These calculated values have been blurred a little, so none is exact.

Entry for the single-layer HfSe2/Mo(111) interface: approximate r²SCAN+rVV10 work of adhesion W_adh for rigid separation = 1.78 J m⁻².
Note on the single-layer HfS2/Pb(110) interface: work of adhesion W_adh for rigid separation with approximate r²SCAN+rVV10 is 0.52 J m⁻².
Applied to monolayer MoSSe (Se side down) on Al(111), approximate r²SCAN+rVV10 gives the work of adhesion W_adh for rigid separation as about 0.30 J m⁻².
For the single-layer InSe/Rh(110) interface (remark: the sheet didn't stay whole), we find the approximate r²SCAN+rVV10 work of adhesion W_adh for rigid separation to be 2.36 J m⁻².
Our approximate r²SCAN+rVV10 estimate of the work of adhesion W_adh for rigid separation for the single-layer PtS2/Tl(0001) interface is about 0.10 J m⁻².
We report the approximate r2SCAN work of adhesion W_ad for rigid separation for the a-Al2O3/crystalline Hf3MoC4 interface, interfacial oxygen 2 nm⁻² (remark: a learned potential made the glass) as 3.0 J m⁻².
Approximate r²SCAN+rVV10 puts the work of adhesion W_adh for rigid separation for the single-layer α-In2Se3 (tetrahedral In down)/NiSi2(111) interface at about 0.1 J m⁻².
In this work, the work of adhesion W_ad for rigid separation for the a-Al2O3/largely disordered Pb3Nb interface, interfacial oxygen 2 nm⁻² (remark: a learned potential made the glass) at the approximate r2SCAN level is about 1.29 J m⁻².
Applied to the a-Al2O3/crystalline Nb3Sc interface, interfacial oxygen 4.5 nm⁻² (remark: a learned potential made the glass), approximate r2SCAN gives the work of adhesion W_ad for rigid separation as 1.93 J m⁻².
For the a-Al2O3/Nb3La interface (remark: a learned potential made the glass), approximate r2SCAN gives the work of adhesion W_ad for rigid separation as about 2.0 J m⁻².
Turning to the single-layer GaS/1T-TaSe2 interface, the approximate r²SCAN+rVV10 work of adhesion W_adh for rigid separation amounts to about 0.41 J m⁻².
Evaluating the work of adhesion W_adh for rigid separation for monolayer GaS on Ta2Se with approximate r²SCAN+rVV10 gives 0.55 J m⁻².
Note that the approximate r2SCAN work of adhesion W_ad for rigid separation for the a-ZrO2/crystalline MoRe interface, interfacial oxygen 7 nm⁻² (remark: a learned potential made the glass) is about 3.0 J m⁻².
